Approximate values from a learned model for possibly hypothetical materials.

Compound; Space group; Theory; Specific heat at constant volume at 298 K [J/(g K)]
Cu₄Ta₂O₉; P-3c1; ML-r²SCAN+U; 0.387
Y3ZrSn5Ir3; P-6m2; ML-DFT (r2SCAN); 0.189
YSb₃S₆; Pmn2₁; ML-DFT (r2SCAN); 0.360
Ra₂Pb(AsO₄)₂; C222₁; ML-r²SCAN+U; 0.277
MnGa2Te3O; P1; ML-r²SCAN+rVV10; 0.273
K₃LaBr₆; R-3; ML-r²SCAN+rVV10; 0.335
Ga₅CuSe₆O₂; C2; ML-r²SCAN+rVV10; 0.344
Gd₂Mn₂O₇; Fd-3m; ML-r²SCAN+U; 0.389
Na₃Tl₃SnO₈; R-3m; ML-DFT (r2SCAN); 0.345
Zn₃ZrO₅; Cmcm; ML-r²SCAN+U; 0.495
MgSiO₃; R-3; ML-r²SCAN+U; 0.783
CaZrV₂O₈; I-4m2; ML-DFT (r2SCAN); 0.603
KLa₂CuS₄; Cmcm; ML-r²SCAN+rVV10; 0.368
Mg₅Zn₄O₉; Cmc2₁; ML-DFT (r2SCAN); 0.652
Cu₂CdO₄; I4₁/a; ML-DFT (r2SCAN); 0.438
Sr2YGaS5; Cmc21; ML-DFT (r2SCAN); 0.417